Estimated by a model fitted to DFT

{"compound": "monoclinic HfO2", "system": "Ru on interstitial sites in charge state +1", "method": "ML-estimated r2SCAN", "migration barrier [eV]": 3.13}
{"compound": "4H-SiC", "system": "Al substituting for Si paired with N at an interstitial site at nearest-neighbour distance", "method": "ML-predicted HSE06", "neutral-state association energy [eV]": 1.83}
{"compound": "baddeleyite (ZrO2)", "system": "single Lu atom replacing Zr in the first coordination shell of Lu at a site normally held by Zr", "method": "ML-HSE06", "complex binding energy, Lu_Zr(-1) + Lu_Zr(-1) → Lu_Zr–Lu_Zr(-2) [eV]": -0.15}
{"compound": "diamond cubic Si", "system": "1NN complex of a single K interstitial with an interstitial Co atom", "method": "ML-HSE06", "binding energy (positive if they attract) (Co_i(0) + K_i(+1) + e⁻ → Co_i–K_i(0)) [eV]": 0.2}
{"compound": "α-quartz SiO2", "system": "complex of a B_Si substitution and a Zn atom occupying a Si site", "method": "ML-HSE06", "remark": "shallow levels aren't counted", "-1/-2 level, VBM-referenced [eV]": 3.15}
{"compound": "wurtzite AlN", "system": "Na replacing an Al atom next to substitutional S on the N sublattice", "method": "ML-HSE06", "remark": "shallow levels aren't counted", "+1/0 level, VBM-referenced [eV]": 0.89}
{"compound": "alpha-Al2O3", "space_group": "R-3c", "system": "titanium on the aluminum site beside potassium in place of one aluminum atom", "method": "ML-HSE06", "remark": "shallow levels aren't counted", "location of ε(+3/+2) above the valence band edge [eV]": 0.03}
{"compound": "Hf0.5Zr0.5O2 in hafnia's polar orthorhombic form, with Hf and Zr in alternate (001) planes", "system": "B in place of one Zr atom paired with W on the Hf site", "method": "ML-predicted HSE06", "energy gain upon B_Zr(-1) + W_Hf(+1) → B_Zr–W_Hf(0) [eV]": 0.64}